Estimates, from a fitted model

For each compound: ML-estimated energy gap [eV]; ML-estimated hardness H [GPa]; ML-estimated formation enthalpy [eV/atom]; ML-estimated Debye characteristic temperature [K]; ML-estimated melting point [K]
Ag1 Ga1 S4 Si1: 3.44 3.80 -0.76 275 1100
O1 Sn1 Te1: 0.90 2.56 -0.92 193 1100
Br5 Cs3 Pb1: 3.76 0.353 -1.69 107 830
Ga0.72Sb1.28Se0.3: 0.61 3.11 -0.27 230 900
Ga2 La1 O12 P3: 6.49 8.9 -2.78 499 1400
Cs2ZrH0.1Br5.9: 3.57 0.77 -1.94 127 1000
Na0.85Tl0.15Ag5Te3: 0.58 0.62 -0.26 137 1000
ZrO1.99S0.01: 5.32 11.0 -3.81 588 2800
H4Pb3C4Cl4O4: 4.11 1.39 -0.83 193 640
Co0.15Ca0.85SO4: 4.36 3.56 -2.30 424 1200
Cd12Sn17(B4O29)2: 3.52 6.9 -1.96 406 1700
C3 N2 Na10 O5 (Pna2_1, #33): 3.72 1.66 -1.18 361 950
Ba1 Hf1 S4 Tl2: 2.12 1.40 -1.45 173 1300
Pd1 S6 Zr2: 1.21 2.73 -1.31 259 1400
Ge1 Li2 Se4 Sr1: 2.54 2.22 -1.28 237 1200
As1 Cd1 K1: 0.43 1.71 -0.50 217 1100
In2 S1 Te1: 0.92 1.42 -0.50 180 990
Nd2 Ni1 O6 V1: 0.70 10.5 -2.96 427 2000
Fe1 O4 Te1 (P2_1/c, #14): 2.25 7.7 -1.39 442 1300
Hg0.8Cd0.2S: 1.17 0.84 -0.33 167 1100
CsPb0.14Ge0.86Br3: 2.30 0.73 -1.30 138 700
O16 Se4 Sr3 V2: 2.74 3.33 -2.04 330 1200
Li1 S4 Tc1: 1.51 2.33 -0.69 265 920
Sr0.6Ba1.4ZnMoO6: 2.78 8.3 -2.61 374 1800
Al2S4Ni: 1.55 4.55 -1.13 346 1500
MnPS1.2Te1.8: 1.87 1.80 -0.41 178 990
Na0.9Cu0.1In5S8: 2.06 2.39 -0.81 251 1300
Sr0.02Ca0.98VH3O5: 3.57 3.09 -2.05 421 890
Ce0.95La0.05O1.97: 3.21 8.8 -3.80 451 2800
La1.85Sb0.15Te3: 0.76 2.04 -1.66 206 1800
Ga8S1.25C13.75: 1.92 8.7 0.16 421 1400
CsMgBi: 0.18 1.29 -0.57 158 1000